Rough figures, taken from calculations and perturbed at random

compound; symmetry; case; method; remark; result
HfO2; Pca21, No. 29; Ta-N pair (Ta_{Hf}–N_{O}); approximate HSE06 hybrid DFT; -; charge-state transition level (+/2+) referenced to the VBM 2.06 eV
alpha-quartz SiO2; -; Na-N pair (Na_{i}–N_{O}); approximate HSE06 hybrid DFT; "the host may rearrange around N_O–Na_i(-2); some electrons of N_O–Na_i(-2) may be the host's own; the host may rearrange around Na_i(-1)"; pair binding energy (Fermi energy at the conduction band edge, energy cost of separating the pair) -0.24 eV